Estimates, from a fitted model

Columns: ML-estimated bulk modulus B [GPa]; ML-estimated formation enthalpy per atom [eV per atom]; ML-estimated polycrystalline shear modulus [GPa]; ML-estimated melting point T_m [kelvin]
ordered SrI1.5Br3.5 = 14.2 -1.25 5.8 560
Cr2Au0.4C0.6 = 208 -0.04 92 1655
ZnSe3O6 = 40.1 -1.04 20.7 764
RuN = 304 0.08 117 1771
Ti2Al6Cr6Pb3O28 = 95 -2.61 50.0 1655
CaOs2 [Fd-3m, cubic] = 185 -0.03 66 2170
Zn2W3O8 = 180 -1.95 75 1635
B6Ga = 160 0.02 121 1578
PClO = 9.6 -1.25 7.0 339
Gd6MnNb2Si3O21 = 149 -3.41 64 1854
CdC2N1.9Si0.1 = 19.5 0.27 7.9 551
Ba0.59Sr0.41O2 = 77 -2.21 37.8 1540
SiTe3 = 17.5 -0.11 9.7 732
MnGaPd = 104 -0.50 40.9 1303
phosphorus pentasulfide (P2S5) = 10.4 -0.24 8.5 549
CrCuO3 = 159 -1.55 68 1382
FeBiPd [F-43m, cubic] = 104 -0.09 24.8 1010
Ce0.61Eu0.39O1.925 = 185 -3.68 78 2638
MgGe = 54 -0.21 31.4 977
YbSr2Bi2 = 36.2 -1.04 21.4 1535
MnSn [P213, cubic] = 64 -0.08 41.0 1110
Ba2FeRu2O7 = 113 -2.04 43.8 1605
Nb2GaAs [P63/mmc, hexagonal] = 152 -0.55 83 1806
Ge5Te4S = 37.0 -0.23 19.1 844